Rough figures, taken from calculations and perturbed at random.

Within the approximate HSE06 approximation, the binding energy E$_{b}$ (neutral pair from neutral constituents, > 0 is attractive) for O on Se's site next to O on Se's site in 2H-WSe2 (P63/mmc) takes the value 0.35 eV.
For S at a substitutional site next to S at a substitutional site in diamond-cubic Ge, the approximate HSE06 binding energy E$_{b}$ (neutral pair from neutral constituents, > 0 is attractive) is 1.2 eV.
Using approximate HSE06, we find that the binding energy E$_{b}$ (neutral pair from neutral constituents, > 0 is attractive) for a substitutional Li impurity at the Al site next to a substitutional Sc impurity at the Al site in wurtzite AlN (P6$_{3}$mc) is about -0.09 eV.
The approximate HSE06 data give the binding energy E$_{b}$ (neutral pair from neutral constituents, > 0 is attractive) for In on Ga's site next to interstitial Ga in wurtzite GaN (P63mc) as 0.0 eV.
The approximate HSE06 prediction for the binding energy E$_{b}$ (neutral pair from neutral constituents, > 0 is attractive) of a substitutional B impurity at the Si site next to a substitutional Y impurity at the Hf site in zircon-type HfSiO$_{4}$ is about 1.80 eV.
With the approximate HSE06 functional, the binding energy E$_{b}$ (neutral pair from neutral constituents, > 0 is attractive) for Al on Si's site next to a vacancy of C in 4H-SiC (P63mc) works out to 2.88 eV.
Question: For Fe on Ti's site next to a vacancy of O in tetragonal SrTiO3 (I4/mcm) (remark: sensitive to the host's soft mode; the perfect host can distort, which the reference lacks), what is the binding energy E$_{b}$ (neutral pair from neutral constituents, > 0 is attractive) in approximate HSE06? Answer: 3.0 eV.
For F on O's site next to F on O's site in cubic Y2O3 (Ia-3), the binding energy E$_{b}$ (neutral pair from neutral constituents, > 0 is attractive) at the approximate HSE06 level of theory is -0.09 eV.
The approximate HSE06 functional places the binding energy E$_{b}$ (neutral pair from neutral constituents, > 0 is attractive) for a substitutional P impurity at the Si site next to interstitial H in 4H-SiC at 2.36 eV.
In the case of Y on Hf's site next to a vacancy of O in monoclinic HfO2 (P21/c), the binding energy E$_{b}$ (neutral pair from neutral constituents, > 0 is attractive) from approximate HSE06 is about 4.24 eV.
Note on Cl on O's site next to N on O's site in α-Al2O3 (R-3c): binding energy E$_{b}$ (neutral pair from neutral constituents, > 0 is attractive) with approximate HSE06 is about 5.93 eV.
The approximate HSE06 prediction for the binding energy E$_{b}$ (neutral pair from neutral constituents, > 0 is attractive) of a substitutional Ag impurity at the Zn site next to a substitutional Si impurity at the Zn site in zincite (ZnO) is about 2.70 eV.
